Surrogate-model predictions

Q: What does estimated HSE06 give for Nb substituting for Hf as a nearest neighbour of interstitial F in monoclinic HfO2 in P21/c?
A: The binding energy of the 0 complex is 0.35 eV.